Learned estimates of DFT results for possibly hypothetical materials (not first-principles results).

Q: What does ML-r2SCAN+rVV10 and r2SCAN give for Cs3GaP2 (P21/c)?
A: The frequency of the strongest IR mode is 350 cm^-1.

Task: estimate the ML-DFT (r2SCAN) result for Gd9Dy3Al4O24 (C2/m).
Answer: frequency of the strongest IR mode 375 cm^-1

Q: What does ML-r2SCAN+U and HSE06 give for Y3WO7 (P21/m)?
A: The frequency of the strongest IR mode is 314 cm^-1.

Q: What does ML-DFT (r2SCAN) give for ZrZnBi2Sb2O9 (P31)?
A: The frequency of the strongest IR mode is 354 cm^-1.

Task: estimate the ML-r2SCAN+rVV10 and r2SCAN result for KGaCl4 (P212121).
Answer: frequency of the strongest IR mode 361 cm^-1

Task: estimate the ML-DFT (r2SCAN) result for Lu2Sn2O5S2 (C2/m).
Answer: frequency of the strongest IR mode 429 cm^-1

Task: estimate the ML-DFT (r2SCAN) result for Sr2Mg3Ir5O15 (P1).
Answer: frequency of the strongest IR mode 527 cm^-1

Q: What does ML-PBEsol+U give for Mg2VSe4 (I41/amd)?
A: The frequency of the strongest IR mode is 238 cm^-1.

Q: What does ML-r2SCAN+U and HSE06 give for Ge2VO6 (C2/c)?
A: The frequency of the strongest IR mode is 674 cm^-1.

Q: What does ML-r2SCAN+U and HSE06 give for VC2O6 (C2/c)?
A: The frequency of the strongest IR mode is 1349 cm^-1.

Q: What does ML-DFT (r2SCAN) give for BaMgAsF (P4/nmm)?
A: The frequency of the strongest IR mode is 229 cm^-1.

Q: What does ML-r2SCAN+rVV10 and r2SCAN give for AgPbI3 (Cmc21)?
A: The frequency of the strongest IR mode is 68 cm^-1.

Q: What does ML-DFT (r2SCAN) give for Hf3WN6 (Cmc21)?
A: The frequency of the strongest IR mode is 551 cm^-1.

Task: estimate the ML-r2SCAN+rVV10 and r2SCAN result for Cs2Ba2Li2Sc2Te4Se3 (Cc).
Answer: frequency of the strongest IR mode 281 cm^-1

Q: What does ML-r2SCAN+U give for RaFe2O3(OH)2·9H2O (P-1)?
A: The frequency of the strongest IR mode is 3554 cm^-1.

Task: estimate the ML-DFT (r2SCAN) result for Ca3Gd8Mg3S3O13 (C2/m).
Answer: frequency of the strongest IR mode 279 cm^-1

Task: estimate the ML-r2SCAN and HSE06 result for Sr2Sc2Se5 (Cmc21).
Answer: frequency of the strongest IR mode 194 cm^-1

Task: estimate the ML-DFT (r2SCAN) result for Ba3B2WO9 (C2).
Answer: frequency of the strongest IR mode 1229 cm^-1

Q: What does ML-DFT (r2SCAN) give for Mg6OS5 (C2/m)?
A: The frequency of the strongest IR mode is 297 cm^-1.

Task: estimate the ML-DFT (r2SCAN) result for Sr3GeO5 (P-43m).
Answer: frequency of the strongest IR mode 592 cm^-1

Q: What does ML-r2SCAN+rVV10 and r2SCAN give for Ca2MgZn4CdSe8 (I-42m)?
A: The frequency of the strongest IR mode is 236 cm^-1.

Task: estimate the ML-r2SCAN+U and HSE06 result for AgCr3O8 (C2/m).
Answer: frequency of the strongest IR mode 776 cm^-1

Q: What does ML-DFT (r2SCAN) give for Cd2ZnSe2Te (Cmc21)?
A: The frequency of the strongest IR mode is 179 cm^-1.

Task: estimate the ML-DFT (r2SCAN) result for CdZrGe2O7 (C2).
Answer: frequency of the strongest IR mode 744 cm^-1